Surrogate-model predictions

Compound & Space group & Case & Functional & Result \\
\hline
4H-SiC & P63mc & single Sb atom replacing C paired with one Ti atom in place of a host Si atom at nearest-neighbour distance & ML-HSE06 & binding energy (positive if they attract) (Sb_C(+2) + Ti_Si(0) → Sb_C–Ti_Si(+2)) 0.74 eV \\
HfZrO4 & Pc & substitutional Si on the Hf site immediately neighbouring P at a site normally held by Hf, an ordered alloy & ML-estimated HSE06 & stabilization energy of the pair in P_Hf(+1) + Si_Hf(+1) → P_Hf–Si_Hf(+2) 0.76 eV \\
monoclinic ZrO2 & P21/c & H atom at an interstitial site beside substitutional Fe on the Zr sublattice & ML-estimated HSE06 & fixed-charge binding energy (q = +2) -0.04 eV \\
wurtzite AlN & - & Re atom occupying an Al site beside O replacing a N atom & ML-HSE06 & binding energy (positive if they attract) (O_N(+1) + Re_Al(+3) → O_N–Re_Al(+4)) -2.19 eV \\
rutile GeO2 & P42/mnm & single Cu atom replacing Ge directly beside interstitial K & ML-HSE06 & binding energy (positive if they attract) (Cu_Ge(0) + K_i(+1) → Cu_Ge–K_i(+1)) 0.55 eV \\
InGaZnO4 & P2/m & nearest-neighbour configuration of Zn substituting for Ga and Ti at a site normally held by In, an ordered alloy & ML-HSE06 & binding energy associated with Ti_In(+1) + Zn_Ga(0) → Ti_In–Zn_Ga(+1) 0.12 eV \\
Cu2O & Pn-3m & Li on the Cu site paired with Y replacing a Cu atom & ML-HSE06 & reaction energy gain for Li_Cu(0) + Y_Cu(0) → Li_Cu–Y_Cu(0) 0.18 eV \\
wurtzite ZnO & - & Al_Zn-N_O pair & surrogate HSE06 & binding energy (positive if they attract) (between neutral defects) 1.99 eV \\
zircon (ZrSiO4) & - & nearest-neighbor pair of a Sn atom occupying a Si site and Sc at a Si site & ML-HSE06 & binding energy (attraction positive) for Sc_Si(-1) + Sn_Si(0) → Sc_Si–Sn_Si(-1) -0.05 eV \\
germanium & - & Pd on the Ge sublattice and W at a site normally held by Ge on neighbouring sites & ML-estimated HSE06 & binding energy of the complex formed via Pd_Ge(0) + W_Ge(+2) → Pd_Ge–W_Ge(+2) 0.68 eV \\
zinc-blende GaAs & - & Zr at a site normally held by Ga immediately neighbouring an interstitial Co atom & surrogate HSE06 & fixed-charge binding energy (q = 0) 0.04 eV \\
low quartz (SiO2) & - & F on the O sublattice as a nearest neighbour of Li on the Si sublattice & surrogate HSE06 & binding energy (positive if they attract) (F_O(+1) + Li_Si(-1) → F_O–Li_Si(0)) 3.43 eV \\
monoclinic HfO2 & - & nearest-neighbour configuration of the Cd-on-Hf substitution and a single C atom replacing O & ML-estimated HSE06 & binding energy of the complex formed via C_O(+2) + Cd_Hf(-2) → C_O–Cd_Hf(0) 2.02 eV \\
corundum (aluminum(III) oxide) & - & vanadium interstitial defect adjacent to a nitrogen-on-oxygen substitution & surrogate HSE06 hybrid DFT & binding energy E$_{b}$ for $\mathrm{N_{O}}^{+1}$ + $\mathrm{vanadium_{i}}^{+3}$ -> ($\mathrm{N_{O}}$–$\mathrm{vanadium_{i}}$)$^{+4}$ (energy cost of separating the pair) -0.26 eV \\
molybdenite (MoS2) & P63/mmc & one Si atom in place of a host Mo atom next to P substituting for S & surrogate HSE06 & neutral binding energy 0.63 eV \\
diamond (C) & - & nearest-neighbour pair of the Cu interstitial and the Sn_C substitutional defect & ML-estimated HSE06 & Fermi-level-dependent binding energy at mid-gap 0.01 eV \\
beta-Ga2O3 & C2/m & sodium atom at an interstitial site next to an extra, interstitial sodium atom & ML-estimated HSE06 & binding energy for Na_i(+1) + Na_i(+1) → Na_i–Na_i(+2) -0.21 eV \\
hexagonal La2O3 & - & N interstitial as a nearest neighbour of Sn substituting for La & ML-HSE06 & binding energy, neutral complex from neutral partners 2.44 eV \\
wurtzite GaN & - & Br on N's site next to Si on N's site & ML-HSE06 & binding energy (Fermi level at the conduction band's bottom) 0.44 eV \\
hafnon, HfSiO4 & - & Y on Si's site next to a vacancy of Si & ML-estimated HSE06 & binding energy (positive if they attract) (between neutral defects) 1.79 eV \\
In0.5Ga0.5As, with In and Ga in alternate (001) planes (the real alloy is mostly random) & - & B-on-In substitution immediately neighbouring the In vacancy & ML-predicted HSE06 & binding energy of the 0 complex 0.1 eV \\
bixbyite Sc2O3 & - & Ca occupying one Sc site in the first coordination shell of Sr on the Sc sublattice & ML-estimated HSE06 & binding energy (positive if they attract) (between neutral defects) 0.72 eV \\
MgO & Fm-3m & first-neighbour pair formed by substitutional Te on the O site and B at a site normally held by Mg & ML-HSE06 & binding energy with the Fermi level at mid-gap 1.93 eV \\
zinc-blende ZnTe & - & Li on Zn's site next to interstitial Cr & surrogate HSE06 & binding energy of the complex formed via Li_Zn(-1) + Cr_i(+1) → Li_Zn–Cr_i(0) 0.58 eV \\